Estimates, from a fitted model

Each compound, then its ML-estimated heat of formation [eV/atom]
Ta2H15I7N6 | -0.53
Y3Zn22 | -0.30
Sn3K2O7 [No. 11] | -1.99
Li16.42Si0.7Ge3.3 | -0.31
Mn2W | 0.00
Tb4SiO8 | -3.77
Cu8Si | -0.05
tantalum tetraboride | -0.41
Cs3HBr4 | -1.74
Cu2AgO2 | -0.54
ordered Li3GaTe0.5Se2.5 | -1.15
BaSr2Sb2O8 | -2.55
TiCr11Ce | 0.03
Ta6O1.62N3.78 | -1.39
Li4Ge23 | -0.06
Cs2LiLuCl6 | -2.49